A fitted model's guesses for real and hypothetical materials (not simulated directly):

amorphous Si-Al-Zn-O (cation ratio Si:Al:Zn = 74:15:11) by ML-r2SCAN+rVV10 (remark: a learned potential made the glass) -> Young's modulus 69 GPa
amorphous cobalt-chromium-silicon (56 at.% Co, 24 at.% Cr and 20 at.% Si) by ML-DFT (r2SCAN) (remark: a learned potential made the glass; the modulus is about 15% above a fully relaxed glass's) -> Young's modulus 169 GPa
amorphous Si24.8Al12.8O50N12.5 by ML-r2SCAN+rVV10 (remark: a learned potential made the glass) -> Young's modulus 118 GPa
amorphous Al82Fe13Hf5 oxynitride with 72% N by ML-r2SCAN+rVV10 (remark: a learned potential made the glass) -> Young's modulus 202 GPa
amorphous Ca67Zr19W14 by ML-DFT (r2SCAN) (remark: a learned potential made the glass; the modulus is about 15% above a fully relaxed glass's) -> Young's modulus 23.2 GPa
amorphous Bi-Ti-Hf-O (cation ratio Bi:Ti:Hf = 43:40:17) by ML-r2SCAN+rVV10 (remark: a learned potential made the glass) -> Young's modulus 84 GPa
amorphous zirconium-hafnium-tungsten (69 at.% Zr, 24 at.% Hf and 7 at.% W) by ML-DFT (r2SCAN) (remark: a learned potential made the glass; the modulus is about 15% above a fully relaxed glass's) -> Young's modulus 70 GPa
amorphous Co59P23Si18 oxide by ML-r2SCAN+rVV10 (remark: a learned potential made the glass) -> Young's modulus 68 GPa
amorphous Ge45In4Se51 by ML-r2SCAN+rVV10 (remark: a learned potential made the glass) -> Young's modulus 30.6 GPa
amorphous molybdenum-carbon-hydrogen (19 at.% Mo, 48 at.% C and 33 at.% H, ρ = 2.226 g/cm³) by ML-r2SCAN+rVV10 (remark: a learned potential made the glass) -> Young's modulus 210 GPa
amorphous sodium-arsenic-selenium (25 at.% Na, 5 at.% As and 70 at.% Se) by ML-r2SCAN+rVV10 (remark: a learned potential made the glass) -> Young's modulus 17.4 GPa
amorphous Si86B14 oxynitride with 38% N by ML-r2SCAN+rVV10 (remark: a learned potential made the glass) -> Young's modulus 120 GPa
amorphous gallium-antimony-selenium (32 at.% Ga, 25 at.% Sb and 43 at.% Se) by ML-r2SCAN+rVV10 (remark: a learned potential made the glass) -> Young's modulus 37.7 GPa
amorphous cobalt-hafnium-lutetium (87 at.% Co, 7 at.% Hf and 6 at.% Lu) by ML-DFT (r2SCAN) (remark: a learned potential made the glass; the modulus is about 15% above a fully relaxed glass's) -> Young's modulus 142 GPa
amorphous Pb/Nb-doped TiO2 (13 cation % Pb and 10 cation % Nb) by ML-r2SCAN+rVV10 (remark: a learned potential made the glass) -> Young's modulus 98 GPa
amorphous Te-Nb-Pb-O (cation ratio Te:Nb:Pb = 70:20:10) by ML-r2SCAN+rVV10 (remark: a learned potential made the glass) -> Young's modulus 47.0 GPa
amorphous iridium-hafnium-boron (62 at.% Ir, 13 at.% Hf and 25 at.% B) by ML-DFT (r2SCAN) (remark: a learned potential made the glass; the modulus is about 15% above a fully relaxed glass's) -> Young's modulus 180 GPa
amorphous Si72K15B13 oxide by ML-r2SCAN+rVV10 (remark: a learned potential made the glass) -> Young's modulus 44.2 GPa
amorphous B-Al-Sr-O (cation ratio B:Al:Sr = 58:27:15) by ML-r2SCAN+rVV10 (remark: a learned potential made the glass) -> Young's modulus 55 GPa
amorphous phosphorus-tellurium-selenium (15 at.% P, 46 at.% Te and 39 at.% Se) by ML-r2SCAN+rVV10 (remark: a learned potential made the glass) -> Young's modulus 16.8 GPa
amorphous Sb11Ge26P12Te51 by ML-r2SCAN+rVV10 (remark: a learned potential made the glass) -> Young's modulus 25.9 GPa
amorphous tin-niobium-germanium-sulfur (28 at.% Sn, 4 at.% Nb, 15 at.% Ge and 53 at.% S) by ML-r2SCAN+rVV10 (remark: a learned potential made the glass) -> Young's modulus 26.7 GPa
amorphous W16.5Hf8.8Zr3.1O68N3.6 by ML-r2SCAN+rVV10 (remark: a learned potential made the glass) -> Young's modulus 62 GPa
amorphous gallium-germanium-antimony-tellurium (57 at.% Ga, 12 at.% Ge, 13 at.% Sb and 18 at.% Te) by ML-r2SCAN+rVV10 (remark: a learned potential made the glass) -> Young's modulus 57 GPa
amorphous copper-iron-zirconium-phosphorus (32 at.% Cu, 32 at.% Fe, 20 at.% Zr and 16 at.% P) by ML-DFT (r2SCAN) (remark: a learned potential made the glass; the modulus is about 15% above a fully relaxed glass's) -> Young's modulus 115 GPa
amorphous B23.3Si9.8Al7.8O44.9N14.2 by ML-r2SCAN+rVV10 (remark: a learned potential made the glass) -> Young's modulus 72 GPa
amorphous Si59Cu27Ge14 oxide by ML-r2SCAN+rVV10 (remark: a learned potential made the glass) -> Young's modulus 59 GPa
amorphous Hf31.7Te2.4O61.3N4.6 by ML-r2SCAN+rVV10 (remark: a learned potential made the glass) -> Young's modulus 145 GPa
amorphous titanium-germanium-arsenic (49 at.% Ti, 16 at.% Ge and 35 at.% As) by ML-r2SCAN+rVV10 (remark: a learned potential made the glass) -> Young's modulus 100 GPa
amorphous Al79H21 at 1.506 g/cm³ by ML-r2SCAN+rVV10 (remark: a learned potential made the glass) -> Young's modulus 51.6 GPa
amorphous Hf75Ta14Zr11 oxide by ML-r2SCAN+rVV10 (remark: a learned potential made the glass) -> Young's modulus 143 GPa
amorphous lead-titanium-boron (60 at.% Pb, 15 at.% Ti and 25 at.% B) by ML-DFT (r2SCAN) (remark: a learned potential made the glass; the modulus is about 15% above a fully relaxed glass's) -> Young's modulus 38.4 GPa